Estimated by a model fitted to DFT

Task: estimate the ML-r²SCAN+rVV10 result for cubic V3Si(110) with a rhombohedral SrSn2As2(0001) overlayer.
Answer: work of separation W_sep 2.6 J/m2

Q: What does ML-r²SCAN+rVV10 give for rhombohedral NdAlO3(10-11) with a hexagonal Ti3SiC2(0001) overlayer (remark: this method failed a lab check: work of separation)?
A: The work of separation W_sep is 2.16 J/m2.

Q: What does ML-r²SCAN+rVV10 give for Pnma Ru2Si(010) on Fm-3m Na2O(110) (remark: this method failed a lab check: work of separation)?
A: The work of separation W_sep is 1.68 J/m2.

Q: What does ML-r²SCAN+rVV10 give for cubic K2Te(110) with an orthorhombic LaLuO3(001) overlayer?
A: The work of separation W_sep is 0.77 J/m2.

Task: estimate the ML-r²SCAN+rVV10 result for orthorhombic Pt3Ge2(101) with an orthorhombic V6Si5(010) overlayer.
Answer: work of separation W_sep 3.33 J/m2

Q: What does ML-r²SCAN+rVV10 give for orthorhombic SrCaSi(001) with a monoclinic YTaO4(001) overlayer?
A: The work of separation W_sep is 0.99 J/m2.

Q: What does ML-r²SCAN+rVV10 give for cubic K2PdCl6(111) with a trigonal HfSe2(0001) overlayer?
A: The work of separation W_sep is 0.21 J/m2.

Q: What does ML-r²SCAN+rVV10 give for CoAl(110) on Hf-ended SrHfO3(101) (orthorhombic perovskite structure) (remark: this method failed a lab check: a work of adhesion's change between two substrates)?
A: The work of separation W_sep is 1.72 J/m2.

Q: What does ML-r²SCAN+rVV10 give for cubic CaS(100) with a cubic ErSb(100) overlayer (remark: this method failed a lab check: work of separation)?
A: The work of separation W_sep is 0.51 J/m2.

Q: What does ML-r²SCAN+rVV10 give for Fd-3m LuRh2(111) on Fm-3m Rh(110)?
A: The work of separation W_sep is 4.3 J/m2.

Task: estimate the ML-r²SCAN+rVV10 result for P-3m1 Sc2C(01-11) on Cmcm BaPd(010).
Answer: work of separation W_sep 1.06 J/m2

Q: What does ML-r²SCAN+rVV10 give for triclinic CaGe2O5(10-1) with a tetragonal NbIr(110) overlayer (remark: this method failed a lab check: work of separation)?
A: The work of separation W_sep is 2.59 J/m2.

Task: estimate the ML-r²SCAN+rVV10 result for cubic Mg2Ge(110) with a trigonal PtS2(0001) overlayer.
Answer: work of separation W_sep 0.75 J/m2

Q: What does ML-r²SCAN+rVV10 give for SiC(111)B [F-43m] with a cubic YbIn(111) overlayer (remark: this method failed a lab check: work of separation)?
A: The work of separation W_sep is 2.81 J/m2.

Q: What does ML-r²SCAN+rVV10 give for tetragonal CuGaSe2(101) with a hexagonal TiB2(10-11) overlayer (remark: this method failed a lab check: work of separation)?
A: The work of separation W_sep is 1.66 J/m2.

Q: What does ML-r²SCAN+rVV10 give for tetragonal AuBr(001) with a tetragonal Hf3Te2(001) overlayer (remark: this method failed a lab check: work of separation)?
A: The work of separation W_sep is 0.25 J/m2.